Approximate values from a learned model for possibly hypothetical materials (not first-principles results):

1. amorphous gallium-silicon-arsenic-tellurium-selenium (25 at.% Ga, 9 at.% Si, 25 at.% As, 25 at.% Te and 16 at.% Se): ML-HSE06 hybrid DFT (remark: a learned potential made the glass) predicted gap without tail states 1.89 eV
2. Mg2Cd2Bi3Sb3Te13 [R-3, no. 148]: ML-r2SCAN meta-GGA predicted band gap 0.90 eV
3. CaY4Co7Ge12 [C2/m]: ML-r2SCAN meta-GGA plasma frequency 2.45 eV
4. Cs3GaP2 [P2, no. 3]: ML-r2SCAN+rVV10 predicted band gap 1.18 eV
5. LaPd3/Ga2AsP (110): ML-r2SCAN meta-GGA interface energy 0.13 J/m²
6. Sr2Ir2O7 [P-3m1], (0001) surface: an ML model of the study of adsorption in HSE06 (starting from r2SCAN+rVV10's structures) adsorption energy of H by HSE06 -1.64 eV
7. CaCuGe4O10 [P4/ncc, no. 130], (001)-oriented surface, from the bulk band edges: ML-r2SCAN meta-GGA ionization energy 4.90 eV
8. amorphous SiO2/HfO2 with an oxide layer of B: ML-r2SCAN meta-GGA (remark: a learned potential made the glass; this method failed a lab check; the HfO2 is largely crystalline) threshold shift -0.140 V
9. V2CoIrMo2 [Pm, no. 6]: ML-r2SCAN meta-GGA formation energy -0.23 eV/atom
10. Zr4Ta10BN7 [Cmmm, no. 65], neutral B monovacancy, B-rich: ML-r2SCAN meta-GGA formation energy 2.29 eV
11. AgZr2F12 [P-1, no. 2]: ML-HSE06 hybrid DFT predicted band gap 2.65 eV
12. La4AlCd6Tl6 [Im-3m, no. 229]: ML-r2SCAN meta-GGA shear modulus 26.8 GPa
13. Li2CrTi9C12 [Cmmm, no. 65]: ML-r2SCAN meta-GGA shear modulus 158 GPa
14. BaSrHgSn [P4/nmm, no. 129]: ML-GW (G0W0@r2SCAN) predicted band gap 0.48 eV
15. AuAlSe2 [P42/m, no. 84]: ML-r2SCAN+rVV10 (remark: without LO-TO splitting) highest zone-center phonon frequency 401 cm-1
16. rhombohedral GeTe (11-20) on a cubic C (110) substrate: ML-r2SCAN+rVV10 (remark: this method failed a lab check) work of separation 2.45 J/m²